# ML estimates (not simulated directly)

1. Na2HgSiSe4 (I-4): ML-r2SCAN+rVV10 energy of formation -0.8 eV/atom
2. a-TiSiOxNy (Ti:Si = 55:45, O:N = 87:13): an ML model of a learned potential density 3.3 g/cm³